Machine-learning estimates, not calculations

- InTaO$_{4}$(010) (P2/c) deposited on BeF$_{2}$(10$\bar{1}$0) (P3$_{1}$21): ML-estimated r2SCAN+rVV10 work of separation 1.48 J m⁻²
- YNi$_{2}$(100) (Fd$\bar{3}$m) deposited on MoB(001) (I4$_{1}$/amd): ML-estimated r2SCAN+rVV10 work of separation 4.07 J m⁻²
- Ba(110) on Ga-ended Ti2GaC(0001) (211 MAX structure): ML-estimated r2SCAN+rVV10 (remark: this method has passed no lab check, and failed one on pairs that react) work of separation 1.87 J m⁻²
- TiAl-terminated Ti$_{3}$AlC(111) (antiperovskite structure) with an Ir(001) overlayer: ML-estimated r2SCAN+rVV10 (remark: this method has passed no lab check, and failed one on pairs that react) work of separation 6.42 J m⁻²
- SrO(100) (Fm$\bar{3}$m) deposited on SnSb$_{2}$Te$_{4}$(0001) (R$\bar{3}$m): ML-estimated r2SCAN+rVV10 work of separation 0.4 J m⁻²
- C(0001) (P6$_{3}$/mmc) deposited on Ta$_{2}$B(001) (I4/mcm): ML-estimated r2SCAN+rVV10 work of separation 1.09 J m⁻²
- TiN(100) (Fm$\bar{3}$m) deposited on ScN(100) (Fm$\bar{3}$m): ML-estimated r2SCAN+rVV10 (remark: this method failed a lab check: work of separation) work of separation 0.9 J m⁻²
- BeO(10$\bar{1}$0) (wurtzite structure) with a Ga(010) overlayer: ML-estimated r2SCAN+rVV10 (remark: this method failed a lab check: a work of adhesion's change between two substrates) work of separation 0.37 J m⁻²